Estimated by a model fitted to DFT

Calculations on carbon-vacancy-assisted migration of carbon-site nitrogen in SiC (F-43m) (3C, neutral) with surrogate DFT (r2SCAN) yield a migration barrier of 3.8 eV. Calculations on Cd on Hf's site next to a vacancy of O in HfO2 (Pca21) with estimated hybrid DFT (HSE06) yield an Eb for Cd(Hf)′′ + V(O)× → (Cd(Hf)-V(O))′′ (energy cost of separating the pair) of 0.99 eV.